{"formula": "Ti2BrClO2", "sg": "Cc", "xc": "ML-r²SCAN+U+rVV10", "hole mass [m_e]": 8}
{"formula": "Np1 O6 Pd1 Sr1", "sg": "P-31c, No. 163", "xc": "ML-r²SCAN+rVV10", "hole mass [m_e]": 10}
{"formula": "F11 K2 O1 Rb4 Si1 Y1", "sg": "I4mm, No. 107", "xc": "ML-r²SCAN", "hole mass [m_e]": 6}
{"formula": "B1 H1 O3 Sr1", "sg": "P2_1/c, No. 14", "xc": "ML-r²SCAN", "hole mass [m_e]": 4}
{"formula": "Ag1 Al1 B1 Na1 O4", "sg": "F-43m, No. 216", "xc": "ML-r²SCAN+rVV10, without spin-orbit coupling, averaged at 300 K, over all directions", "mean hole mass [mₑ]": 3}
{"formula": "Ca3 Hf1 O6 Zn1", "sg": "P-31m, No. 162", "xc": "ML-r²SCAN", "hole mass [m_e]": 2.5}
{"formula": "Br6 Cl6 Cr3 Ge1 V1", "sg": "P-31c, No. 163", "xc": "ML-r²SCAN+U+rVV10", "hole mass [m_e]": 12}
{"formula": "RaFeSO6", "sg": "P312", "xc": "ML-r²SCAN+U", "hole mass [m_e]": 4}
{"formula": "Bi1 La1 Pd1 S5", "sg": "P1, No. 1", "xc": "ML-r²SCAN+rVV10", "hole mass [m_e]": 1.0}
{"formula": "Mg1 O6 Zn5", "sg": "Cm, No. 8", "xc": "ML-r²SCAN", "hole mass [m_e]": 2.0}
{"formula": "As1 K1 O2", "sg": "P2_1/c, No. 14", "xc": "ML-r²SCAN", "hole mass [m_e]": 4}
{"formula": "Be3ZnTe3Se", "sg": "P63/mmc", "xc": "ML-r²SCAN, averaged at 300 K, over all directions", "mean hole mass [mₑ]": 0.5}
{"formula": "Ba2 Hf1 Hg1 Te5", "sg": "Cmc2_1, No. 36", "xc": "ML-r²SCAN+rVV10", "hole mass [m_e]": 0.6}
{"formula": "Ba2 Ga3 Te17 Tl3", "sg": "P-1, No. 2", "xc": "ML-HSE06 with spin-orbit coupling where it matters, averaged at 300 K, over all directions", "mean hole mass in HSE06 [mₑ]": 0.8}
{"formula": "RaIn2Te4", "sg": "I422", "xc": "ML-r²SCAN+rVV10", "hole mass [m_e]": 0.7}
{"formula": "Li2AgBiBr6", "sg": "C2", "xc": "ML-r²SCAN+rVV10", "hole mass [m_e]": 1.7}
{"formula": "F6 Na2 Th1", "sg": "Cmce, No. 64", "xc": "ML-r²SCAN", "hole mass [m_e]": 5}
{"formula": "Hg2 In2 Se6", "sg": "R-3, No. 148", "xc": "ML-r²SCAN+rVV10", "hole mass [m_e]": 1.0}
{"formula": "ReBr2Cl2", "sg": "Fdd2", "xc": "ML-r²SCAN+rVV10", "hole mass [m_e]": 8}
{"formula": "BaY2Te4", "sg": "Pnma", "xc": "ML-r²SCAN+rVV10", "hole mass [m_e]": 0.5}
{"formula": "C14H12O2", "sg": "P-1, No. 2", "xc": "ML-r²SCAN+rVV10", "hole mass [m_e]": 6}
{"formula": "Cd1 Hg1 S2", "sg": "P-4m2, No. 115", "xc": "ML-r²SCAN+rVV10", "hole mass [m_e]": 0.8}
{"formula": "Br30 Cr4 In1 K2 Tl15", "sg": "P3m1, No. 156", "xc": "ML-r²SCAN+U+rVV10", "hole mass [m_e]": 5}
{"formula": "C20H40As4Sb2", "sg": "P-1, No. 2", "xc": "ML-r²SCAN+rVV10", "hole mass [m_e]": 4}